Surrogate-model predictions

{"formula": "film of Sc(0001) on Ta-terminated Ta2AlC(0001)", "xc": "ML-estimated r2SCAN+rVV10", "remark": "this method has passed no lab check, and failed one on pairs that react", "work of separation (WoS) [J/m^2]": 3.75}
{"formula": "film of IrO2(100) [P42/mnm] on C(111) [Fd-3m]", "xc": "ML-estimated r2SCAN+rVV10", "remark": "this method failed a lab check: work of separation", "work of interfacial separation [J/m^2]": 5.05}
{"formula": "film of Sb(0001) on Ta3N5(011)", "xc": "ML-estimated r2SCAN+rVV10", "remark": "this method failed its lab check", "work of separation (WoS) [J/m^2]": 0.48}
{"formula": "film of Pd4Se(110) [P-421c] on Ta2B(101) [I4/mcm]", "xc": "ML-estimated r2SCAN+rVV10", "work of interfacial separation [J/m^2]": 5.3}
{"formula": "film of Yb(110) [Fm-3m] on SrO(100) [Fm-3m]", "xc": "ML-estimated r2SCAN+rVV10", "remark": "this method failed a lab check: work of separation", "work of interfacial separation [J/m^2]": 0.94}
{"formula": "film of TiRe(110) [Pm-3m] on Cr3C(011) [Pnma]", "xc": "ML-estimated r2SCAN+rVV10", "work of interfacial separation [J/m^2]": 5.79}
{"formula": "Pm-3m NbIr3(111) on Fm-3m ScB12(111)", "xc": "ML-estimated r2SCAN+rVV10", "work of interfacial separation [J/m^2]": 5.99}
{"formula": "film of NbRu(110) [P4/mmm] on LiAlSi(100) [F-43m]", "xc": "ML-estimated r2SCAN+rVV10", "remark": "this method failed a lab check: work of separation", "work of interfacial separation [J/m^2]": 3.56}